Surrogate-model predictions

ML-HSE06 run on monoclinic HfO2, nearest-neighbor pair of a P_O substitution and copper on the hafnium site finished: association energy for Cu_Hf(-3) + P_O(-1) → Cu_Hf–P_O(-4) = 0.23 eV
ML-predicted HSE06 run on tetragonal SrTiO3, interstitial Re carrying total charge +3 finished: migration barrier = 2.23 eV
ML-estimated HSE06 run on GaN [P63mc], migration of interstitial iron, wurtzite, charge 0 finished: migration barrier = 1 eV
ML-predicted HSE06 run on wurtzite AlN [P63mc], nearest-neighbour pair of Fe occupying one Al site and a single Ge atom replacing Al (remark: shallow levels aren't counted) finished: ε(0/-2) referenced to the valence band edge = 5.11 eV
ML-estimated HSE06 run on beta-Ga2O3, complex of Ag at a Ga site and In on the Ga site finished: energy lowering upon pairing, Ag_Ga(0) + In_Ga(0) → Ag_Ga–In_Ga(0) = 0.03 eV
surrogate HSE06 run on cubic Y2O3 [Ia-3], single Y vacancy paired with the Sn-on-Y substitution at nearest-neighbour distance (remark: shallow levels aren't counted) finished: +1/-2 ionization level above the VBM = 1.68 eV
estimated HSE06 run on theta-Al2O3, complex of C substituting for O and C at a site normally held by O at nearest-neighbour separation finished: stabilization energy of the pair in C_O(-1) + C_O(0) → C_O–C_O(-1) = 2.42 eV
ML-estimated r2SCAN run on SiC, Ti atom at an interstitial site, q = 0, 4H finished: diffusion barrier = 2.64 eV
surrogate HSE06 run on hexagonal La2O3, complex of Ti occupying one La site and La substituting for O at nearest-neighbour separation finished: charge-neutral pair binding energy = 2.1 eV
surrogate HSE06 run on GeO2, Ba in interstitial configuration in the +2 charge state, rutile finished: rate-limiting migration barrier = 1.4 eV
ML-predicted HSE06 run on B4 ZnO, Li on the Zn sublattice immediately neighbouring Y on the Zn sublattice finished: complex binding energy for total charge 0 = 0.62 eV
ML-predicted HSE06 run on rutile SnO2 [P42/mnm], nearest-neighbour pair of one Nb atom in place of a host Sn atom and Si at a site normally held by Sn finished: binding energy with the Fermi level at the conduction band's bottom = 0.23 eV